Estimates, from a fitted model

# ML-estimated formation enthalpy [eV/atom]; ML-estimated Debye temperature [kelvins]; ML-estimated modulus of compression [GPa]
NbTl5O5 -1.37 140 26.7
La6Cd10SeO22 -2.28 339 123
Na2H2TeO5 -1.47 376 42.5
ScPt13 -0.20 250 261
La2Mn2O7 -2.90 482 161
ZrGe3O8 -2.44 625 229
CsCu2Cl5 -1.18 152 14.5
Sc2InF9 -3.76 402 60
SiNiO3 -2.38 663 141
Gd3Al4Ag2Pd3 -0.71 245 93
cubic Bi12.1Sm1.9ReO24.5 [Fm-3m] -1.60 245 71
Ho2RuI3Br6 -1.42 116 13.1
MoRh2 -0.21 456 279
Ce7Al3 -0.31 173 34.2
CaB2 -0.39 796 120
SrPdSe3 -0.98 195 44.7